crystal & symmetry & system & method & remark & result \\
\hline
Lu$_5$Si$_3$/3C-SiC(001) interface & - & - & ML-r2SCAN with HSE06 band edges & this method failed a lab check & Schottky barrier to the conduction band 0.3 eV \\
manganese (Mn) & I$\bar{4}$3m & dilute Si impurity & ML-r2SCAN & - & enthalpy of solution from the pure element -1.0 eV \\
DyMoO$_4$Br & C2/m & (1 1 0)-oriented surface, from the bulk band edges & ML-r2SCAN & 4f levels left out & ionisation energy 7.8 eV \\
hexagonal Hf(0001)/hexagonal MoS$_2$(0001) interface & - & - & ML-r2SCAN+rVV10 with HSE06 band edges & this method failed a lab check & Schottky barrier to the conduction band 0.7 eV \\
Sc$_3$Fe$_4$Ga & Im$\bar{3}$m & - & ML-r2SCAN & - & compression modulus 92 GPa \\
amorphous SiO$_2$/HfO$_2$ gate stack with 50% Bi–50% La oxide dipole layer & - & - & ML-r2SCAN & a learned potential made the glass; this method failed a lab check; the HfO2 is largely crystalline & gate threshold voltage shift -0.71 V \\
LaTi$_4$Pd$_2$ & P4/nmm & - & ML-r2SCAN & - & elastic shear modulus 33 GPa \\
RbTa$_{13}$O$_{33}$ & Pmmm & - & ML-PBEsol & - & compression modulus 109 GPa \\
In0.8125Ga0.1875As0.3125P0.6875/In0.4375Ga0.5625As on Si0.9375Ge0.0625(110) & - & - & ML-HSE06 + spin-orbit coupling & this method failed a lab check & valence band offset E$_v$(In$_{0.8125}$Ga$_{0.1875}$As$_{0.3125}$P$_{0.6875}$) − E$_v$(In$_{0.4375}$Ga$_{0.5625}$As) -0.3 eV \\
Sr$_5$Ni$_3$As$_{10}$P$_2$ & C2/m & - & ML-r2SCAN & - & E$_f$ -0.8 eV per atom \\
Ba$_4$SiSb$_4$ & P4$_2$/nmc & (2 0 1)-oriented surface, from the bulk band edges & ML-HSE06 & - & ionisation energy 3.4 eV \\
Ti2FeRuSb2 & R3 & - & ML-r2SCAN & without LO-TO splitting & highest phonon wavenumber at q = 0 (without LO–TO splitting) 279 1/cm \\
C$_{11}$H$_{15}$Br$_3$O$_4$S & P$\bar{1}$ & - & ML-r2SCAN+rVV10 & - & effective mass of electrons 6 mₑ \\
Ba$_{12}$In$_7$GaRh$_3$ & C2/c & (1 0 $\bar{1}$)-oriented surface & ML-r2SCAN & - & DFT-r2SCAN adsorption energy of atomic sulfur -3.0 eV \\
Co$_2$GeSe$_5$ & P2$_1$/c & - & ML-r2SCAN+rVV10 & - & E$_f$ -0.3 eV per atom \\
TiPdPt$_2$ & Pmmn & - & ML-r2SCAN & - & bare plasma frequency ω$_{pl}$ 3.1 eV \\
SnO2 & Pbcn & Cr on Sn's site & ML-HSE06 & further charges may be stable & (0/−) thermodynamic transition level above the valence band edge 2.1 eV \\
La3AgIn3 & C2/m & (310) surface & ML-r2SCAN & - & surface energy γ 0.8 J/m2 \\
junction between MgSe and In$_{0.875}$Ga$_{0.125}$As, pseudomorphic on InP(001) & - & - & ML-HSE06 + spin-orbit coupling & this method failed a lab check & valence band offset E$_v$(MgSe) − E$_v$(In$_{0.875}$Ga$_{0.125}$As) -1.9 eV \\
TiZn$_{13}$Ge$_4$Ir$_3$ & C2/m & - & ML-r2SCAN & - & E$_f$ -0.2 eV per atom \\
fluorite-type NiSi$_2$(110)/orthorhombic Rb$_2$PtS$_2$(011) interface & - & - & ML-r2SCAN+rVV10 with HSE06 band edges & this method failed a lab check & Schottky barrier to the conduction band 1.8 eV \\
amorphous Na$_{0.36}$Si$_{0.29}$Hf$_{0.29}$Zr$_{0.06}$O$_{1.46}$ & - & - & ML-r2SCAN with HSE06's shift & a learned potential made the glass; this method failed a lab check & predicted Tauc gap energy E$_T$ 5.8 eV \\
KPdF$_3$ & Pm$\bar{3}$m & (1 1 0)-oriented surface, from the bulk band edges & ML-r2SCAN+U & - & ionisation energy 6.6 eV \\
W2Te3Se & P-6m2 & (10-11) surface, from the bulk band edges & ML-r2SCAN+rVV10 & - & ionisation energy 4.8 eV \\